Surrogate-model predictions

{"formula": "Pt3Si (110) [C2/m] on top of Y2C (0001) [R-3m]", "xc": "ML-predicted r2SCAN+rVV10", "work of separation (WoS) [J/m2]": 3.9}
{"formula": "FeSi (100) [P2_13] on top of LaOBr (001) [P4/nmm]", "xc": "ML-predicted r2SCAN+rVV10", "work of separation (WoS) [J/m2]": 0.4}
{"formula": "P42/mnm SnO2(100) on P-4m2 Ga2AsP(100) [zincblende (110)]", "xc": "ML-predicted r2SCAN+rVV10", "work of separation (WoS) [J/m2]": 1.1}
{"formula": "Ni2B (110) [I4/mcm] on top of BaS3 (100) [P-42_1m]", "xc": "ML-predicted r2SCAN+rVV10", "remark": "this method failed a lab check: work of separation", "work of separation (WoS) [J/m2]": 2.4}
{"formula": "TaSe3 (10-1) [P2_1/m] on top of Ni2In3 (01-11) [P-3m1]", "xc": "ML-predicted r2SCAN+rVV10", "work of separation (WoS) [J/m2]": 0.6}
{"formula": "CaTiO3 (100) [Pnma] on top of Cs2ZrCl6 (110) [Fm-3m]", "xc": "ML-predicted r2SCAN+rVV10", "work of separation (WoS) [J/m2]": 0.4}
{"formula": "Co2FeSi (110) [Fm-3m] on top of YPt2 (100) [Fd-3m]", "xc": "ML-predicted r2SCAN+rVV10", "work of separation (WoS) [J/m2]": 3.5}
{"formula": "Fm-3m TaC(100) on P6/mmm LaGa2(0001)", "xc": "ML-predicted r2SCAN+rVV10", "work of separation (WoS) [J/m2]": 2}
{"formula": "Pb(111) on TaN-ended Ta2N(11−21) (ε-Fe2N structure)", "xc": "ML-predicted r2SCAN+rVV10", "remark": "this method has passed no lab check, and failed one on pairs that react", "interfacial cleavage energy [J/m2]": 2}
{"formula": "C (100) [Fd-3m] on top of AlF3 (01-12) [R-3c]", "xc": "ML-predicted r2SCAN+rVV10", "work of separation (WoS) [J/m2]": 0.4}
{"formula": "Cmcm BaPdS2(010) on P3121 BaZnO2(10-10)", "xc": "ML-predicted r2SCAN+rVV10", "work of separation (WoS) [J/m2]": 1.3}
{"formula": "ZrO2 (100) [P4_2/nmc] on top of Ca3Ti2O7 (100) [Cmc2_1]", "xc": "ML-predicted r2SCAN+rVV10", "work of separation (WoS) [J/m2]": 1.2}
{"formula": "CoSb3 (110) [Im-3] on top of Sr2NBr (10-11) [R-3m]", "xc": "ML-predicted r2SCAN+rVV10", "work of separation (WoS) [J/m2]": 1.2}
{"formula": "Pb (001)–TiC (110) (rock salt structure) interface", "xc": "ML-predicted r2SCAN+rVV10", "remark": "this method has passed no lab check, and failed one on pairs that react", "interfacial cleavage energy [J/m2]": 1.9}
{"formula": "Li (110)–BeO (11−20) (wurtzite structure) interface", "xc": "ML-predicted r2SCAN+rVV10", "remark": "this method failed a lab check: a work of adhesion's change between two substrates", "interfacial cleavage energy [J/m2]": 0.8}
{"formula": "PtSi (101) [Pnma] on top of CdBr2 (0001) [P6_3mc] [4H polytype]", "xc": "ML-predicted r2SCAN+rVV10", "remark": "this method failed a lab check: work of separation", "work of separation (WoS) [J/m2]": 0.3}